| Crystal | Symmetry | Theory | Remark | Result |
|---|---|---|---|---|
| Bi₄SbS₇(001) slab | Cm | ML-DFT-r2SCAN | - | E_ads of CH₃ (r2SCAN) 0.62 eV |
| hafnium silicon oxynitride glass (Hf₀.₇₉Si₀.₂₁O₀.₅₄₅N₀.₉₇) | - | ML-r2SCAN+rVV10 | a learned potential made the glass | formation energy -2.27 eV per atom |